# Learned estimates of DFT results for materials that may not exist (not first-principles results)

ML-r2SCAN+rVV10 with HSE06 band edges predicts that P21/c Pt5Se4(001) on Pm-3m SrTiO3(110) (remark: this method failed a lab check) has an n-type barrier height of 0.65 eV.
ML-r2SCAN+rVV10 with HSE06 band edges predicts that 1L GaS/Pt(111) (remark: this method failed a lab check) has an n-type barrier height of 1.12 eV.
ML-r2SCAN+rVV10 with HSE06 band edges gives Pm-3m TlCl(100) on Fm-3m SrO(100) a VBO (TlCl − SrO) of 0.17 eV.
ML-r2SCAN gives TaB2 deposited on Si(110) an interface energy per unit area of 1.09 J/m^2.
ML-r2SCAN gives amorphous Zr51B25N24 (at.%) (remark: a learned potential made the glass) a formation energy of -0.95 eV per atom.
ML-r2SCAN gives Sr3AlTiO6 (No. 10) a formation energy per atom of -3.18 eV per atom.
ML-r2SCAN+U gives SrLa2CrO6 (No. 2) a me* of 5.6 m0.
ML-r2SCAN predicts that Ba2ScPt4In3 (P-4m2) has a free-carrier plasma frequency of 3.40 eV.
ML-r2SCAN gives CuAg2Zn (No. 44) an electron-phonon resistivity at 300 K of 4.47 uOhm cm.
ML-r2SCAN gives Ta2Ni on CdZnTe2(001) an interface energy per unit area of 0.97 J/m^2.
ML-HSE06 + SOC gives In0.9375Al0.0625As0.5625P0.4375/GaP grown on AlAs0.8125P0.1875(110) (remark: this method failed a lab check) a VBO (In0.9375Al0.0625As0.5625P0.4375 − GaP) of 0.50 eV.
ML-r2SCAN+rVV10 gives the CoAl(110)/BaSnO3(110) interface, coincidence cell 2 (remark: this method failed a lab check) an ideal work of separation of 2.14 J/m^2.